Estimates from a network trained on simulations for materials that may not exist:

crystal  symmetry  method  intraband plasma frequency [eV]
RhPt5Ta3Pu3  #1  ML-r²SCAN  1.69
Au10RuPdSc2Ba6  #123  ML-r²SCAN  3.46
Zn2PdY3  #62  ML-r²SCAN  2.00
LaMgCu2Al  I-4m2  ML-r²SCAN  4.93